Task: estimate the ML-HSE06 hybrid DFT result for germanium on the vanadium site ($\mathrm{Ge_{V}}$) in Ra$_{3}$V$_{2}$O$_{8}$ (R$\bar{3}$m, #166) (remark: further charges may be stable).
Answer: transition level above valence band (0/-1) 1.2 eV

Task: estimate the ML-r2SCAN+rVV10 result for LaSn$_{3}$ (100) [Pm$\bar{3}$m] on top of LaZn (110) [Pm$\bar{3}$m] (remark: this method failed a lab check).
Answer: work of separation 2.0 J/m²

Q: What does ML-r2SCAN meta-GGA give for Ca$_{2}$MoZn$_{3}$ (Imm2, #44)?
A: The energy of formation is -0.1 eV per atom.

Q: What does ML-r2SCAN meta-GGA give for La$_{2}$Ni$_{3}$ on a GaP (100) substrate?
A: The interface energy is -1.9 J/m².

Q: What does ML-HSE06 on a learned potential's paths give for $\mathrm{V_{Al}}$ migration in BaLa$_{2}$AlO$_{4}$N (I4/mcm, #140) (ion charge: 3, path: the easiest)?
A: The migration barrier is 3.0 eV.

Q: What does ML-HSE06 hybrid DFT give for BaY$_{2}$O$_{4}$ (Cmcm, #63)?
A: The electronic permittivity is 3.7.

Q: What does ML-r2SCAN+U give for MgCuAs$_{4}$S$_{12}$ (P2/c, #13)?
A: The shear modulus is 9 GPa.

Task: estimate the ML-r2SCAN meta-GGA result for Ag and Be on each other's sites in Ag2BeSiS4 (Pc) (charge: 0).
Answer: energy to exchange two nearby atoms 0.9 eV

Q: What does ML-r2SCAN+rVV10 give for RbTlNaBP$_{2}$ (R$\bar{3}$m, #166)?
A: The hole mass is 0.8 m_e.

Q: What does ML-r2SCAN meta-GGA give for Fe$_{47}$Ni$_{32}$Ta$_{5}$B$_{16}$ glass (remark: a learned potential made the glass; the modulus is about 15% above a fully relaxed glass's)?
A: The Young's modulus is 154 GPa.

Q: What does ML-r2SCAN+rVV10 with HSE06 band edges give for a film of NiAl (110) on B$_{2}$O$_{3}$ (01$\bar{1}$1)?
A: The electron barrier is 3.3 eV.

Task: estimate the ML-r2SCAN meta-GGA result for Ba$_{2}$NdAlO$_{5}$ (P2$_{1}$, #4).
Answer: mean electron mass 0.7 electron masses

Task: estimate the ML-r2SCAN meta-GGA result for Pt$_{5}$Ga$_{3}$ on an AlSb (001) substrate.
Answer: interface energy -0.3 J/m²

Task: estimate the ML-r2SCAN+rVV10 result for amorphous Zr57Zn28Sr15 oxide (remark: a learned potential made the glass).
Answer: density 5.3 g/cm³

Task: estimate the ML-r2SCAN meta-GGA result for LuPbO$_{3}$ (Pnma, #62).
Answer: bulk modulus 136 GPa

Task: estimate the ML-HSE06 hybrid DFT result for BiAsO4 (P21/c).
Answer: electronic permittivity 4.3